compound & symmetry & case & theory & remark & result \\
\hline
AgMg$_{3}$(CO$_{3}$)$_{4}$ & Cm, #8 & - & ML-DFT-r2SCAN & - & effective mass of electrons 7 m0 \\
Sr$_{3}$HgN & Pm-3m, #221 & (210) surface & ML-DFT-r2SCAN & - & vacuum work function 2.5 eV \\
SnTe$_{2}$Ir$_{2}$Pt$_{4}$Rh$_{6}$ & Immm, #71 & - & ML-DFT-r2SCAN & - & estimated electronic band gap 0.0 eV \\
Ba$_{3}$Mg$_{2}$TeSe$_{2}$O$_{13}$ & P2$_{1}$, #4 & O vacancy, growth conditions giving the lowest defect formation energy & ML-r2SCAN with HSE06 band edges & further charges may be stable & formation energy for E$_{F}$ in the middle of the band gap 1.1 eV \\
Be$_{2}$Nb$_{2}$In$_{2}$SnAu$_{2}$ & R-3m, #166 & - & ML-DFT-r2SCAN & - & room-temperature resistivity 35 μΩ-cm \\
Si0.6875Ge0.1875Sn0.125/Si0.8125Ge0.1875 on Si0.75Ge0.25(001) & - & - & ML-HSE06 with spin–orbit coupling & this method failed a lab check & barrier height for holes going from the first layer to the second layer 0.4 eV \\
Mg2SeS & Pna21 & (320) surface & ML-r2SCAN+rVV10 & - & γ$_{surf}$ 0.7 J m⁻² \\
Sc4Ti3O12 & P1 & - & ML-DFT-r2SCAN & - & E$_{form}$ -3.6 eV atom⁻¹ \\